{"formula": "Sc3Si5/diamond(001) metal-semiconductor junction", "xc": "ML-r2SCAN with HSE06 band edges", "remark": "this method failed a lab check", "electron barrier [eV]": 4.15}
{"formula": "Eu/AlGaN2(10-10) metal-semiconductor junction", "xc": "ML-r2SCAN with HSE06 band edges", "remark": "this method failed a lab check", "electron barrier [eV]": 1.81}
{"formula": "W5Si3 on diamond(001)", "xc": "ML-r2SCAN with HSE06 band edges", "remark": "this method failed a lab check", "electron barrier [eV]": 4.36}
{"formula": "Cu2As on Si(110), with segregated W", "xc": "ML-r2SCAN with HSE06 band edges", "remark": "this method failed a lab check", "electron barrier [eV]": 0.48}
{"formula": "MoPt2Si3 on c-BN(110)", "xc": "ML-r2SCAN with HSE06 band edges", "remark": "this method failed a lab check", "electron barrier [eV]": 2.81}
{"formula": "TaGe2/InAlP2(001) metal-semiconductor junction", "xc": "ML-r2SCAN with HSE06 band edges", "remark": "this method failed a lab check", "electron barrier [eV]": 1.12}
{"formula": "ScIn3/BeTe(001) metal-semiconductor junction", "xc": "ML-r2SCAN with HSE06 band edges", "remark": "this method failed a lab check", "electron barrier [eV]": 1.41}
{"formula": "Cr3Ge/BAs(001) metal-semiconductor junction", "xc": "ML-r2SCAN with HSE06 band edges", "remark": "this method failed a lab check", "electron barrier [eV]": 1.24}
{"formula": "Ca2In/4H-SiC(000-1) metal-semiconductor junction", "xc": "ML-r2SCAN with HSE06 band edges", "remark": "this method failed a lab check", "electron barrier [eV]": 2.37}
{"formula": "CaSi/diamond(111) metal-semiconductor junction", "xc": "ML-r2SCAN with HSE06 band edges", "remark": "this method failed a lab check", "electron barrier [eV]": 3.92}
{"formula": "RuB2/AlGaN2(0001) metal-semiconductor junction", "xc": "ML-r2SCAN with HSE06 band edges", "remark": "this method failed a lab check", "electron barrier [eV]": 1.85}
{"formula": "ZrPd3 on 3C-SiC(110)", "xc": "ML-r2SCAN with HSE06 band edges", "remark": "this method failed a lab check", "electron barrier [eV]": 0.65}